Machine-learning estimates, not calculations

At the surrogate r2SCAN+rVV10 level, a film of tetragonal Mn2Au(110) on cubic GeTe(111) (remark: this method failed a lab check: work of separation) shows an ideal work of separation of 1.25 J m-2. According to surrogate r2SCAN+rVV10, a film of tetragonal In(001) on rhombohedral PdCoO2(0001) has an ideal work of separation of 3.62 J m-2. At the surrogate r2SCAN+rVV10 level, a film of orthorhombic Cr3C(010) on rhombohedral PdCoO2(01-12) shows an ideal work of separation of 4.27 J m-2. At the surrogate r2SCAN+rVV10 level, a film of hexagonal Mg(10-10) on orthorhombic Si2N2O(110) (remark: this method failed a lab check: work of separation) shows an ideal work of separation of 1.88 J m-2.